Compound; Space group; System; Theory; Remark; Result
amorphous Si₀.₈₆Ti₀.₁₄Ox; -; -; ML-r²SCAN+rVV10; a learned potential made the glass; density 2.33 g/cm³
K₄ZrBN₂Cl₃; P2; -; ML-DFT (r2SCAN); -; hole mass 2.03 m_e
Ag₂LaAlS₄; I4̄2m; Ag antisite on the La site (Ag_La); ML-r²SCAN with HSE06 band edges; further charges may be stable; transition level above valence band (0/-1) 0.10 eV
V₂Si₃B₃W₈(011) slab; P1̄; -; ML-DFT (r2SCAN); -; work function 4.53 eV